Estimates for ideal, clean interfaces

When a cubic LuRh2(111)/fcc Pb(111) junction is calculated with estimated r2SCAN+rVV10, the work of separation is 2.45 J/m².

When a cubic BaNbO3(100)/cubic YP(100) junction is calculated with estimated r2SCAN+rVV10, the work of separation is 1.85 J/m².

When a pyrite-type PdAs2(110)/cuprite Cu2O(110) junction is calculated with estimated r2SCAN+rVV10 (remark: this method failed a lab check: work of separation), the work of separation is 1.56 J/m².

We ran estimated r2SCAN+rVV10 on Cmcm ZrSi(010) on Pm-3m BaMoO3(100) and found that its work of separation is 1.83 J/m².

When a fcc Au(111)/hexagonal Zr(10-10) junction is calculated with estimated r2SCAN+rVV10, the work of separation is 3.8 J/m².

We ran estimated r2SCAN+rVV10 on a trigonal IrGe4(0001)/cubic Ge(111) junction (remark: this method failed a lab check: work of separation) and found that its work of separation is 1.91 J/m².

When a rhombohedral RbTmO2(0001)/rhombohedral Ba2BiSbO6(0001) junction is calculated with estimated r2SCAN+rVV10, the work of separation is 0.69 J/m².

We ran estimated r2SCAN+rVV10 on Pa-3 MgTe2(100) on F-43m LiZnN(100) and found that its work of separation is 0.57 J/m².